# A fitted model's guesses for known or invented materials (not calculations)

[ML-r2SCAN] Ni₅RhTa₆ in No. 71: DOS at EF = 0.72 per eV per atom
[ML-r2SCAN] Tm2IrGa3 in Cm: DOS at EF = 0.472 per eV per atom
[ML-r2SCAN] Mg14In6Si7 in C2/m: DOS at EF = 0.234 per eV per atom
[ML-r2SCAN] Ca₆Ge₅Ga in No. 71: DOS at EF = 0.301 per eV per atom
[ML-r2SCAN] ZnSnZrSc in No. 164: DOS at EF = 0.625 per eV per atom
[ML-r2SCAN] Zn₂FeY₈ in No. 1: DOS at EF = 0.74 per eV per atom
[ML-r2SCAN] Ir₅V₂B₂As in No. 127: DOS at EF = 0.414 per eV per atom
[ML-r2SCAN] TbRh2Au in P4/mmm: DOS at EF = 0.81 per eV per atom
[ML-r2SCAN] Ni₆MnV in No. 123: DOS at EF = 0.563 per eV per atom
[ML-r2SCAN] NaGa3Si2 in Imm2: DOS at EF = 0.181 per eV per atom
[ML-r²SCAN+rVV10] PtSc₄PSe₂ in No. 10: DOS at EF = 0.592 per eV per atom
[ML-r²SCAN+rVV10] ZrBi in Pmmn: DOS at EF = 0.522 per eV per atom
[ML-r2SCAN] Si₂Ni₉Sn in No. 123: DOS at EF = 0.432 per eV per atom
[ML-r2SCAN] AlZn₄Sr₅ in No. 156: DOS at EF = 0.667 per eV per atom
[ML-r²SCAN+rVV10] AgIn2Sn4 in P2/m: DOS at EF = 0.435 per eV per atom
[ML-r2SCAN] In₅YSc₄ in No. 123: DOS at EF = 0.528 per eV per atom
[ML-r2SCAN] In₂Zn₉Ca in No. 166: DOS at EF = 0.310 per eV per atom
[ML-r2SCAN] Ga₃La₉O₂ in No. 164: DOS at EF = 0.688 per eV per atom
[ML-r2SCAN] Zn₅RhNb₆ in No. 65: DOS at EF = 0.575 per eV per atom
[ML-r2SCAN] CuAl6Ga2 in Im-3m: DOS at EF = 0.336 per eV per atom
[ML-r²SCAN+rVV10] ZnSb₂ in No. 123: DOS at EF = 0.405 per eV per atom
[ML-r2SCAN] Y₅As₄O in No. 79: DOS at EF = 0.199 per eV per atom
[ML-r2SCAN] CuPd2Zn3 in P4/mmm: DOS at EF = 0.284 per eV per atom
[ML-r2SCAN] Ni₄DyB in No. 191: DOS at EF = 0.373 per eV per atom